Approximate values from a learned model (not simulated directly):

## Ni7FeO8 [Fm-3m, No. 225]
ML-r2SCAN+U results
incompressibility: 212 GPa

## ordered Mg0.25Zn0.75S [P-43m, No. 215], Mg and Zn on each other's sites, charge: 0
ML-r²SCAN results
close anti-site pair energy: -0.07 eV

## PtAuGaZn [Pmn21]
ML-r²SCAN results
predicted VBM–CBM gap: 0.00 eV

## SnSbPd3 [R-3, No. 148]
ML-r2SCAN+rVV10 results
modulus of rigidity: 27.3 GPa

## ordered NdTe0.2Se0.8 [C2/m, No. 12]
ML-r2SCAN+rVV10 results
incompressibility: 77 GPa

## amorphous Si53P26K21 oxide
ML-r2SCAN+rVV10 results
remark: a learned potential made the glass
formation energy per atom (E_form): -2.71 eV atom⁻¹

## YAsO4 [I41/amd, No. 141], Y vacancy migration, ion charge: 3, path: the easiest
ML-r2SCAN on a learned potential's paths results
Em: 2.41 eV

## non-crystalline Sn0.76In0.18W0.06O1.97
ML-r2SCAN+rVV10 results
remark: a learned potential made the glass
density ρ: 6.66 g/cm³

## Sn2(BF4)F3 (1-10) [P-1, No. 2]
ML-r2SCAN+rVV10 results
IP: 7.29 eV

## a-SiO2/a-HfO2 interface with Gd–Mg oxide interlayer (cation ratio 50:50)
ML-r²SCAN results
remark: a learned potential made the glass; this method failed a lab check; the HfO2 is largely crystalline
ΔVT: -0.408 V

## non-crystalline Se36Si9Te55
ML-r2SCAN+rVV10 results
remark: a learned potential made the glass
density ρ: 4.95 g/cm³

## Mg2Rh4BiSb [P4/mmm, No. 123]
ML-r2SCAN, quasi-harmonic to first order results
mean linear thermal expansion coefficient at room temperature from r2SCAN: 14.1 ×10⁻⁶ K⁻¹

## Be3Zn6Bi10As5 (11-20) [R-3m, No. 166]
ML-r²SCAN results
ΔE_ads(OOH) at the r²SCAN level: 2.82 eV

## CaCuSe4O10 [P-1, No. 2], calculated at 300 K
ML-r²SCAN results
phonon thermal conductivity of the isotopically pure crystal: 1.61 W m-1 K-1

## Ag2CdSiS4 [Pc, No. 7], Ag vacancy migration, ion charge: 1, path: the easiest
ML-r2SCAN on a learned potential's paths results
Em: 0.46 eV

## BaAg2Se2 [I4/mmm, No. 139]
ML-r2SCAN+rVV10 results
incompressibility: 53 GPa